Within ML-DFT-HSE06, a Dy atom occupying a Ba lattice site in rhombohedral Ba1 O3 Zr1 [R3̄c, No. 167] (remark: further charges may be stable; 4f levels left out) is found to have a (+/0) level relative to the valence band maximum of 4.72 eV.